compound; theory; remark; electron injection barrier [eV]
WS₂ monolayer covered by a-Al₀.₆Lu₀.₄O₁.₅; ML-r²SCAN with hybrid band edges; "a learned potential made the glass; this method failed a lab check"; 2.35